Estimated by a model fitted to DFT

compound; theory; remark; result
Sc(0001) on top of NbSi2(11−21); ML-predicted r2SCAN+rVV10; this method has passed no lab check, and failed one on pairs that react; work of separation (WoS) 3.8 J/m2
orthorhombic Ru5Si3(100) on top of orthorhombic MoP2(010); ML-predicted r2SCAN+rVV10; -; work of interfacial separation 3.4 J/m2
orthorhombic Pd7Se4(010) on top of tetragonal FePd(001); ML-predicted r2SCAN+rVV10; -; work of interfacial separation 3.3 J/m2
α-Ta(110) on top of hexagonal AlN(11-20); ML-predicted r2SCAN+rVV10; this method failed a lab check: work of separation; work of interfacial separation 2.6 J/m2
hexagonal Ru(0001) on top of bcc Na(110); ML-predicted r2SCAN+rVV10; -; work of interfacial separation 1.6 J/m2
Co(0001) on top of RuSi(110); ML-predicted r2SCAN+rVV10; this method has passed no lab check, and failed one on pairs that react; work of separation (WoS) 3.8 J/m2
Cmcm ZrSi(010) on Fm-3m Rh(110); ML-predicted r2SCAN+rVV10; -; work of interfacial separation 4.7 J/m2
V(110) on top of β-gallia-type Ga2O3(100); ML-predicted r2SCAN+rVV10; this method failed a lab check: a work of adhesion's change between two substrates; work of separation (WoS) 2.5 J/m2
hexagonal Tm(10-11) on top of orthorhombic Cu3Ge(001); ML-predicted r2SCAN+rVV10; -; work of interfacial separation 3.1 J/m2
C15 YRh2(111) on top of α-Pt2Si(101); ML-predicted r2SCAN+rVV10; -; work of interfacial separation 3.4 J/m2
MoSi2-type TaNi2(112) on top of chalcopyrite CuInTe2(001); ML-predicted r2SCAN+rVV10; this method failed a lab check: work of separation; work of interfacial separation 3.1 J/m2
cubic NiMnSb(110) on top of cubic CoAl(110); ML-predicted r2SCAN+rVV10; -; work of interfacial separation 3.6 J/m2
tetragonal Co2B(110) on top of cubic Mo3Si(100); ML-predicted r2SCAN+rVV10; -; work of interfacial separation 5.1 J/m2
cubic SrHg(100) on top of α-Ti3AlC2(0001); ML-predicted r2SCAN+rVV10; -; work of interfacial separation 2.6 J/m2
Tl(0001) on top of RuO2(100); ML-predicted r2SCAN+rVV10; this method has passed no lab check, and failed one on pairs that react; work of separation (WoS) 1.2 J/m2
tetragonal Rb2HgO2(101) on top of trigonal Li2CeP2(0001); ML-predicted r2SCAN+rVV10; -; work of interfacial separation 0.6 J/m2
P63/mcm Ti5Si3(10-10) on Pnnm Ti2Se(100); ML-predicted r2SCAN+rVV10; -; work of interfacial separation 3.3 J/m2
rhombohedral PdCoO2(0001) on top of cubic VN(100); ML-predicted r2SCAN+rVV10; -; work of interfacial separation 3.3 J/m2
La(001) on top of HfGeO4(001); ML-predicted r2SCAN+rVV10; this method failed a lab check: a work of adhesion's change between two substrates; work of separation (WoS) 2.9 J/m2
cubic TiIr3(100) on top of monoclinic Sb2AsS2(20-1); ML-predicted r2SCAN+rVV10; this method failed a lab check: work of separation; work of interfacial separation 2.7 J/m2
Pm-3m BaZrO3(110) on P4/nmm NdOCl(001); ML-predicted r2SCAN+rVV10; -; work of interfacial separation 0.9 J/m2
L12 VIr3(111) on top of rhombohedral CaCN2(01-12); ML-predicted r2SCAN+rVV10; this method failed a lab check: work of separation; work of interfacial separation 1 J/m2
cubic NbO(100) on top of monoclinic As2Se3(010); ML-predicted r2SCAN+rVV10; this method failed a lab check: work of separation; work of interfacial separation 2.3 J/m2
rhombohedral PdCoO2(01-15) on top of α-W(100); ML-predicted r2SCAN+rVV10; -; work of interfacial separation 4.5 J/m2